At the ML-r2SCAN+rVV10 level, BaSr₃Pt (Cmc2₁, no. 36) shows a ΔEf of -0.43 eV/atom.